Estimates for ideal, clean interfaces

estimated r²SCAN+rVV10 predicts that tetragonal FePt (101)/TaN (10-11) [P-6m2] has a W_sep of 4.15 J m-2. estimated r²SCAN+rVV10 gives CuAu (101)/rutile-structured RuO₂ (110) (remark: this method has passed no lab check, and failed one on pairs that react) a W_sep of 1.52 J m-2. estimated r²SCAN+rVV10 predicts that cubic ScPtSb (110)/orthorhombic BaZnOS (010) has a W_sep of 0.67 J m-2. estimated r²SCAN+rVV10 gives Ga (010)/aluminium diboride-structured YB₂ (10−11) (remark: this method has passed no lab check, and failed one on pairs that react) a W_sep of 2.42 J m-2. estimated r²SCAN+rVV10 gives cubic NbO (100)/cubic ScS (100) a W_sep of 1.48 J m-2. estimated r²SCAN+rVV10 predicts that Pmn21 Ag3AsS4(010) on I4/mcm CsN3(100) has a W_sep of 0.38 J m-2. estimated r²SCAN+rVV10 predicts that cubic LaCd (110)/antifluorite K₂Te (111) (remark: this method failed a lab check: work of separation) has a W_sep of 0.41 J m-2. estimated r²SCAN+rVV10 gives hexagonal Ti₂GaC (10-10)/cubic BP (100) (remark: this method failed a lab check: work of separation) a W_sep of 2.79 J m-2. estimated r²SCAN+rVV10 predicts that tetragonal SrTiN₂ (001)/rhombohedral Ba₃Nb₂O₈ (01-12) has a W_sep of 0.78 J m-2. estimated r²SCAN+rVV10 gives tetragonal TiAl (110)/tetragonal Ti₄O₅ (100) a W_sep of 2.43 J m-2. estimated r²SCAN+rVV10 predicts that trigonal IrGe₄ (10-11)/bct In (101) has a W_sep of 1.28 J m-2. estimated r²SCAN+rVV10 gives cubic Mo₃Ga (111)/monoclinic Pt₆Si₅ (001) a W_sep of 4.37 J m-2. estimated r²SCAN+rVV10 predicts that I4/mcm Ta5Si3(101) on Pnna BiNbO4(010) (remark: this method failed a lab check: work of separation) has a W_sep of 2.64 J m-2. estimated r²SCAN+rVV10 gives hexagonal MoC (10-10)/cubic LaPd₃ (111) a W_sep of 3.19 J m-2. estimated r²SCAN+rVV10 gives Pm-3m TiRu(100) on Im-3m Ta(110) a W_sep of 5.26 J m-2. estimated r²SCAN+rVV10 predicts that Pcca BiGaO3(100) on R-3m MgCN2(01-12) has a W_sep of 1.01 J m-2. estimated r²SCAN+rVV10 predicts that rhombohedral Pd₂₀Te₇ (01-12)/rhombohedral NaLuS₂ (10-14) (remark: this method failed a lab check: work of separation) has a W_sep of 0.96 J m-2. estimated r²SCAN+rVV10 predicts that body-centered cubic Nb (110)/MgCu2-type NdPt₂ (111) has a W_sep of 3.54 J m-2. estimated r²SCAN+rVV10 predicts that P-3m1 Ni2In3(0001) on Pm-3m TiTc(110) has a W_sep of 2.75 J m-2. estimated r²SCAN+rVV10 gives Fm-3m Rh2P(111) on I41md NbP(101) a W_sep of 2.9 J m-2. estimated r²SCAN+rVV10 gives hexagonal Re (10-10)/L12 VRh₃ (110) a W_sep of 5.06 J m-2. estimated r²SCAN+rVV10 predicts that P63/mmc VP(10-10) on I41/a CaZnF4(101) (remark: this method failed a lab check: work of separation) has a W_sep of 1.03 J m-2. estimated r²SCAN+rVV10 gives cubic MgAu (110)/tetragonal Rb₂CaH₄ (001) (remark: this method failed a lab check: work of separation) a W_sep of 0.42 J m-2. estimated r²SCAN+rVV10 gives cubic GaN (110)/orthorhombic AgCuS (010) a W_sep of 0.96 J m-2. estimated r²SCAN+rVV10 gives hexagonal Tm (10-10)/rhombohedral MgB₉N (10-11) (remark: this method failed a lab check: work of separation) a W_sep of 3.87 J m-2. estimated r²SCAN+rVV10 predicts that Ti (0001)/TaN-terminated ε-Fe2N-structured Ta₂N (−12−11) (remark: this method has passed no lab check, and failed one on pairs that react) has a W_sep of 4.46 J m-2. estimated r²SCAN+rVV10 predicts that orthorhombic SrSn (010)/trigonal NiTe₂ (0001) has a W_sep of 1.04 J m-2. estimated r²SCAN+rVV10 predicts that I4/mmm Sr4As2O(001) on P4/nmm BaHCl(001) has a W_sep of 0.24 J m-2. estimated r²SCAN+rVV10 predicts that tetragonal Pt₃Ge (101)/3C-Ag (100) has a W_sep of 2.59 J m-2. estimated r²SCAN+rVV10 predicts that Ni (111)/fluorite-structured CeO₂ (111) (remark: this method failed a lab check: a work of adhesion's change between two substrates) has a W_sep of 1.87 J m-2. estimated r²SCAN+rVV10 predicts that rhombohedral La₄Ti₃O₁₂ (0001)/orthorhombic PtF₄ (010) has a W_sep of 1.39 J m-2. estimated r²SCAN+rVV10 gives Rh(111) on ZnO(11−20) (wurtzite structure) (remark: this method failed a lab check: a work of adhesion's change between two substrates) a W_sep of 1.69 J m-2.